AlZnGd3S7 [P6_3] by ML-r2SCAN+rVV10 (remark: without LO-TO splitting) -> highest zone-center phonon 484 cm⁻¹
Ga2Sr5P6(1 1 1) surface [Pbam] by ML-r2SCAN+rVV10 -> surface energy 0.88 J/m²